Machine-learning estimates, not calculations

| compound | case | theory | remark | result |
|---|---|---|---|---|
| wurtzite AlN | Ca replacing an Al atom beside Ba on the Al site | ML-HSE06 | shallow levels aren't counted | (0/-1) level measured from the valence band maximum 1.42 eV |
| α-Al2O3 | mobile interstitial N in charge state +1 | ML-estimated HSE06 | - | energy barrier for diffusion (excluding formation) 2.73 eV |